Estimates for ideal, clean interfaces

[ML-r2SCAN+rVV10] TiB(101) covered by Mo2N(001): work of separation W_sep = 4.3 J/m2
[ML-r2SCAN+rVV10] Pm-3m Pd3Sn(111) on Fd-3m YNi2(111): work of separation W_sep = 3.2 J/m2
[ML-r2SCAN+rVV10] Si-terminated Mo3Si(110) with a Sc(0001) overlayer (remark: this method has passed no lab check, and failed one on pairs that react): work of separation W_sep = 3.8 J/m2
[ML-r2SCAN+rVV10] Ti2GaC(0001) covered by CuTe(001): work of separation W_sep = 2.5 J/m2
[ML-r2SCAN+rVV10] hexagonal CdSe(11-20) covered by CoAl(110) (remark: this method failed a lab check: work of separation): work of separation W_sep = 1.3 J/m2
[ML-r2SCAN+rVV10] Os(0001) covered by Pb(110): work of separation W_sep = 2.5 J/m2
[ML-r2SCAN+rVV10] PbZrO3(001) covered by Ba2MgWO6(100): work of separation W_sep = 2.7 J/m2
[ML-r2SCAN+rVV10] rhombohedral MoS2(0001) covered by GaP(100): work of separation W_sep = 0.3 J/m2
[ML-r2SCAN+rVV10] Mn2Au(110) covered by MnPt(101): work of separation W_sep = 3.2 J/m2
[ML-r2SCAN+rVV10] MgCO3(10-14) covered by Pb(100) (remark: this method failed a lab check: work of separation): work of separation W_sep = 0.3 J/m2
[ML-r2SCAN+rVV10] Pd(111) covered by AlB2(10-11): work of separation W_sep = 4 J/m2
[ML-r2SCAN+rVV10] Pm-3m SmRh(110) on F-43m InP(110) (remark: this method failed a lab check: work of separation): work of separation W_sep = 2 J/m2
[ML-r2SCAN+rVV10] R-3m CdCl2(0001) on P63/mmc InGaO3(10-12): work of separation W_sep = 0.3 J/m2
[ML-r2SCAN+rVV10] AgGaTe2(110) covered by TaS2(0001) (remark: this method failed a lab check: work of separation): work of separation W_sep = 0.3 J/m2
[ML-r2SCAN+rVV10] Ba3As2O8(0001) covered by hexagonal NbN(10-10) (remark: this method failed a lab check: work of separation): work of separation W_sep = 0.5 J/m2
[ML-r2SCAN+rVV10] BaTe3(100) covered by InS(010): work of separation W_sep = 0.6 J/m2